Machine-learning estimates, not calculations

Formula & Method & Remark & Work of separation per unit area [J/m^2] \\
\hline
P-31m Ta2N(0001) on P63/mmc ZrNi3(0001) & ML-r²SCAN+rVV10 & - & 4.95 \\
C2/m TaSb2(10-1) on Pmn21 Cu2ZnSiS4(010) & ML-r²SCAN+rVV10 & this method failed a lab check: work of separation & 0.36 \\
MoSe₂ (0001)/BaSiF₆ (112̄0) stack & ML-r²SCAN+rVV10 & - & 0.28 \\
Zr₂InN (0001)/Ir (100) stack & ML-r²SCAN+rVV10 & - & 6.72 \\
Mo₅Ge₃ (101)/Rb₂Se (111) stack & ML-r²SCAN+rVV10 & this method failed a lab check: work of separation & 0.93 \\
RuB₂ (110)/CaF₂ (110) stack & ML-r²SCAN+rVV10 & this method failed a lab check: work of separation & 1.04 \\
Co₂FeAl (110)/CaO (100) stack & ML-r²SCAN+rVV10 & this method failed a lab check: work of separation & 0.8 \\
PrBr₃ (112̄0)/AlTaO₄ (010) stack & ML-r²SCAN+rVV10 & - & 0.27 \\
LaOF (100)/InGaP₂ (100) [zincblende (110)] stack & ML-r²SCAN+rVV10 & - & 1.35 \\
Ti₄O₅ (001)/Ta (100) stack & ML-r²SCAN+rVV10 & - & 3.02 \\
Ta₅N₆ (0001)/ScB₂ (101̄1) stack & ML-r²SCAN+rVV10 & - & 3.03 \\
Fm-3m Ir(111) on Cmc21 Gd3GaO6(110) & ML-r²SCAN+rVV10 & this method failed a lab check: work of separation & 1.42 \\
P6222 TaGe2(0001) on P-3m1 Ag2BaS2(0001) & ML-r²SCAN+rVV10 & this method failed a lab check: work of separation & 1.2 \\
CoGe (100)/Rh (100) stack & ML-r²SCAN+rVV10 & - & 3.94 \\
YZn (111)/TaRu (110) stack & ML-r²SCAN+rVV10 & - & 3.42 \\
TiB₂ (0001)/NbBO₄ (100) stack & ML-r²SCAN+rVV10 & this method failed a lab check: work of separation & 3.75 \\
P4/mcc TaTe4(110) on I4/mmm Gd2BiO2(101) & ML-r²SCAN+rVV10 & - & 0.69 \\
KAs (001)/RbCl (100) stack & ML-r²SCAN+rVV10 & - & 0.33 \\
PrCd (110)/InGaP₂ (100) [zincblende (110)] stack & ML-r²SCAN+rVV10 & this method failed a lab check: work of separation & 2.16 \\
R-3m NaScO2(0001) on P63mc ZnO(0001)B & ML-r²SCAN+rVV10 & - & 2.12 \\
SnF₄ (001)/Li₃Sb (100) stack & ML-r²SCAN+rVV10 & - & 1.5 \\
Fddd TiSi2(010) on P4/mbm Mo3B2(110) & ML-r²SCAN+rVV10 & - & 4.32 \\
P42/mnm RuO2(110) on I4/mcm RbN3(101) & ML-r²SCAN+rVV10 & this method failed a lab check: work of separation & 0.82 \\
LaMg (110)/LaCu₂ (101̄1) stack & ML-r²SCAN+rVV10 & - & 1.83 \\